Neural-network predictions (not simulated directly).

Compound, Method, Remark, Young modulus [GPa]
amorphous In53Sn34Ge13 oxide, ML-r²SCAN+rVV10, a learned potential made the glass, 110
"a-Zr–Co–H (76 at.% Zr, 21 at.% Co and 3 at.% H, mass density 2.197 g cm⁻³)", ML-r²SCAN+rVV10, a learned potential made the glass, 75
amorphous Hf60Si40 oxynitride with 8% N, ML-r²SCAN+rVV10, a learned potential made the glass, 116
amorphous Ba74Si26 oxide, ML-r²SCAN+rVV10, a learned potential made the glass, 44.7
amorphous Ge24Si38Te38, ML-r²SCAN+rVV10, a learned potential made the glass, 42.0
amorphous Sn58Zn28La14 oxide, ML-r²SCAN+rVV10, a learned potential made the glass, 112
"a-Ga–Si–Te (20 at.% Ga, 8 at.% Si and 72 at.% Te)", ML-r²SCAN+rVV10, a learned potential made the glass, 21.8
a-TaZnOx (Ta:Zn = 79:21), ML-r²SCAN+rVV10, a learned potential made the glass, 93
amorphous Ge5Se68Te27, ML-r²SCAN+rVV10, a learned potential made the glass, 14.6
"Zr–Ir–Lu metallic glass (56 at.% Zr, 27 at.% Ir and 17 at.% Lu)", ML-r²SCAN, a learned potential made the glass; the modulus is about 15% above a fully relaxed glass's, 79
"amorphous germanium-antimony-sulfur (50 at.% Ge, 10 at.% Sb and 40 at.% S)", ML-r²SCAN+rVV10, a learned potential made the glass, 41.5
a-Sb–Te (21 at.% Sb and 79 at.% Te), ML-r²SCAN+rVV10, a learned potential made the glass, 20.6
a-Hf0.71B0.19P0.1Ox, ML-r²SCAN+rVV10, a learned potential made the glass, 117
"a-B-Al-Si-O-N (cation ratio B:Al:Si = 40:39:21, N/(N+O) = 0.45)", ML-r²SCAN+rVV10, a learned potential made the glass, 136
amorphous Zr61Si31Fe8, ML-r²SCAN, a learned potential made the glass; the modulus is about 15% above a fully relaxed glass's, 120
"Ni–Si–P metallic glass (75 at.% Ni, 5 at.% Si and 20 at.% P)", ML-r²SCAN, a learned potential made the glass; the modulus is about 15% above a fully relaxed glass's, 122